Crystal	Symmetry	Functional	Highest zone-center longitudinal optical phonon frequency [cm⁻¹]
RbAsOF3	Pbam	ML-r2SCAN+U	930
Er2Te4O11	C2/c	ML-DFT-r2SCAN	821
SrZr(PO4)2	C2/c	ML-DFT-r2SCAN	1217
SrMg3Se4	Cmmm	ML-DFT-r2SCAN	292
BaClF	P4/nmm	ML-DFT-r2SCAN	329
MgKV(PO4)2F2	P-1	ML-r2SCAN+U	1232
KBaInNiF8	P1	ML-DFT-r2SCAN	527
SrZn3O4	Cm	ML-DFT-r2SCAN	596
Ag2BeSiSe4	I-4	ML-r2SCAN+rVV10	493
Ba4As2Se	Cc	ML-r2SCAN+rVV10	174
BiFe3O6	Pna21	ML-r2SCAN+U	731
MgB2C2	Cmce	ML-DFT-r2SCAN	1341
Y4H8ClO8F3	C2/c	ML-r2SCAN+rVV10	3778
PuFe5TcClO7F7	C2/m	ML-r2SCAN+U	784
ordered NaMg0.5Zn0.5F3	Cmc21	ML-DFT-r2SCAN	572
CdSi11As6	C2/m	ML-DFT-r2SCAN	473
NaCa2IO6	P21/c	ML-DFT-r2SCAN	763
SmAgOPo	P4/nmm	ML-DFT-r2SCAN	487
RbLuS2	R-3m	ML-r2SCAN+rVV10	302
Cs3BiO3	P21/c	ML-r2SCAN+rVV10	586
BeTi3(BO3)4	C2	ML-r2SCAN+U	1490
C8H14F3PS	P-1	ML-DFT-r2SCAN	3148
CdBeTe2	I-42d	ML-DFT-r2SCAN	457
Ti6Cu13O20	R-3m	ML-r2SCAN+U	801